Estimated by a model fitted to DFT

With ML-predicted r2SCAN+rVV10, we obtain for Bi3Se4(0001) on neodymium hexaboride (111) an ideal work of separation of 0.61 J/m^2.
With ML-predicted r2SCAN+rVV10, we obtain for indium monosulfide (100) on cesium fluoride (100) an ideal work of separation of 0.15 J/m^2.
Calculations on P42/mnm TiO2(100) on I41/amd ScVO4(100) with ML-predicted r2SCAN+rVV10 yield an ideal work of separation of 0.32 J/m^2.
Calculations on pentatitanium trisilicide (10-11) on V2GaC(0001) with ML-predicted r2SCAN+rVV10 yield an ideal work of separation of 4.38 J/m^2.
Calculations on silver(110) on scandium dodecaboride (110) with ML-predicted r2SCAN+rVV10 yield an ideal work of separation of 2.45 J/m^2.
Calculations on Ti3InN(111) on Mg4Ta2O9(0001) with ML-predicted r2SCAN+rVV10 (remark: this method failed a lab check: work of separation) yield an ideal work of separation of 1.24 J/m^2.
With ML-predicted r2SCAN+rVV10, we obtain for terbium arsenide (100) on tin dioxide (110) (remark: this method failed a lab check: work of separation) an ideal work of separation of 1.41 J/m^2.
With ML-predicted r2SCAN+rVV10, we obtain for VTc(100) on CuAu3(111) an ideal work of separation of 3.63 J/m^2.
With ML-predicted r2SCAN+rVV10, we obtain for tantalum arsenide (001) on nickel monoaluminide (110) an ideal work of separation of 4.14 J/m^2.
Calculations on Hf5Si3(10-10) on yttrium tantalate (001) with ML-predicted r2SCAN+rVV10 (remark: this method failed a lab check: work of separation) yield an ideal work of separation of 2.24 J/m^2.
Calculations on Pm-3n Cr3Si(100) on Fd-3m Pd13Te3(100) with ML-predicted r2SCAN+rVV10 yield an ideal work of separation of 4.32 J/m^2.
Calculations on calcium(001) in contact with hafnium germanate (001) with ML-predicted r2SCAN+rVV10 (remark: this method failed a lab check: a work of adhesion's change between two substrates) yield an ideal work of separation of 2.81 J/m^2.
With ML-predicted r2SCAN+rVV10, we obtain for rubidium calcium fluoride (110) on potassium sulfide (110) an ideal work of separation of 0.5 J/m^2.
Calculations on TmIn3(110) on AuSn(10-11) with ML-predicted r2SCAN+rVV10 yield an ideal work of separation of 2.07 J/m^2.
Calculations on calcium(111) in contact with lanthanum phosphate (010) with ML-predicted r2SCAN+rVV10 (remark: this method failed a lab check: a work of adhesion's change between two substrates) yield an ideal work of separation of 0.79 J/m^2.
With ML-predicted r2SCAN+rVV10, we obtain for Fm-3m VN(100) on Immm Nb3B4(001) an ideal work of separation of 3.09 J/m^2.
Calculations on SrMg2As2(0001) on silver chloride (110) with ML-predicted r2SCAN+rVV10 yield an ideal work of separation of 1.25 J/m^2.
With ML-predicted r2SCAN+rVV10, we obtain for I-42d AgGaS2(101) on Pmc21 InGaN2(100) [wurtzite (11-20)] an ideal work of separation of 1.17 J/m^2.
Calculations on strontium pyroborate (101) on lead metaantimonate (10-11) with ML-predicted r2SCAN+rVV10 yield an ideal work of separation of 1.05 J/m^2.
Calculations on tantalum phosphide (001) on praseodymium aluminate (01-12) with ML-predicted r2SCAN+rVV10 (remark: this method failed a lab check: work of separation) yield an ideal work of separation of 1.9 J/m^2.
Calculations on IrGe(001) on diyttrium carbide (10-14) with ML-predicted r2SCAN+rVV10 yield an ideal work of separation of 2.88 J/m^2.
Calculations on ditantalum nitride (10-10) on krypton difluoride (101) with ML-predicted r2SCAN+rVV10 (remark: this method failed a lab check: work of separation) yield an ideal work of separation of 6.97 J/m^2.
Calculations on Pm-3m HfRu(100) on Fm-3m K2Te(110) with ML-predicted r2SCAN+rVV10 (remark: this method failed a lab check: work of separation) yield an ideal work of separation of 1.17 J/m^2.
With ML-predicted r2SCAN+rVV10, we obtain for beryllium oxide (0001)B on indium antimonide (111)A an ideal work of separation of 0.74 J/m^2.